ML estimates (not simulated directly)

At the ML-r²SCAN level, ScPd5Au4 (Cmmm) shows an estimated band gap of 0.0 eV. According to ML-r²SCANh, La$_{2}$AgCuO$_{2}$Te$_{2}$ (P$\bar{4}$m2) has an estimated band gap of 2.5 eV.